Neural-network predictions for materials that may not exist:

formula  method  remark  conduction band offset ΔEc (positive if lower in SrZrO3) [eV]
SrZrO3/Ba0.5Pb0.5Hf0.5Ti0.5O3 heterojunction, coherently strained to (001)-oriented KTaO3  an ML model of a dielectric-dependent hybrid + spin-orbit coupling  this method failed a lab check  -1.2